| crystal | method | remark | average cation coordination |
|---|---|---|---|
| amorphous Ni61Y39 oxide | ML-r²SCAN+rVV10 | a learned potential made the glass | 5.36 |